To the reader: each result here is what a machine-learned model estimates the named functional would give, not a calculation or measurement. Some random noise has been added.

What does ML-predicted HSE06 give for the binding energy (positive if they attract) (between neutral defects) of a vacancy of O next to Li on Y's site in cubic Y2O3 (Ia-3)? 6.9 eV.
Turning to a sulfur dopant on a selenium site complexed with an antimony dopant on a selenium site in zincblende ZnSe, the ML-predicted HSE06 E_bind (positive means attraction) for neutral defects amounts to 0.7 eV.
If you need the binding energy (positive if they attract) (between neutral defects) for the Te-Sc pair (Te_Se–Scᵢ) in ZnSe (zinc selenide), ML-predicted HSE06 gives 0.6 eV.
With exchange and correlation described by ML-predicted HSE06, the binding energy (positive if they attract) (between neutral defects) for interstitial Cl next to Bi at the La position (Cl_i–Bi_La) in hexagonal La2O3 is 3.57 eV.
The ML-predicted HSE06 E_bind for neutral defects (> 0 is attractive) for a vacancy of Ti next to interstitial Sc in rutile TiO2 (P42/mnm) is 8.5 eV.
For reference, the ML-predicted HSE06 Eb for neutral defects (positive means attraction) for interstitial Au next to interstitial Cr in hexagonal La2O3 (P-3m1) is 3.7 eV.
The short answer is that the ML-predicted HSE06 association energy (energy cost of separating the pair) for neutral defects for a B_i-Sb_O pair in bixbyite In2O3 is about 0.98 eV.
ML-predicted HSE06 puts the binding energy (positive if they attract) (between neutral defects) for a Pd–Mn defect pair (Pd_Zn–Mn_i) in zinc blende ZnSe (F-43m) at 2.1 eV.
The ML-predicted HSE06 data give the pairing energy for neutral pair from neutral constituents (positive means attraction) for the carbon-silicon pair (C(i)–Si(In)) in CuAu-type InGaAs2 (an ordered alloy) as about 0.85 eV.
In the case of a vanadium interstitial next to Ba substituting for W in 2H-WSe2 (P6_3/mmc), the complex binding energy (neutral pair from neutral constituents, energy cost of separating the pair) from ML-predicted HSE06 is 2.2 eV.
ML-predicted HSE06 | a P substitutional on O paired with a Si substitutional on O in wurtzite zinc oxide (P63mc) | association energy (positive = bound) for neutral defects | 1.5 eV
System: the Cl–Li complex (Cl$_{Te}$–Li$_{i}$) in ZnTe (zinc telluride) (F$\bar{4}$3m); functional: ML-predicted HSE06; pairing energy (neutral pair from neutral constituents, positive means attraction): 1.2 eV.
In the ML-predicted HSE06 description of the vacancy-iron pair (V_Si–Fe_i) in zinc-blende silicon carbide, the association energy (positive = bound) for neutral defects is 7.6 eV.
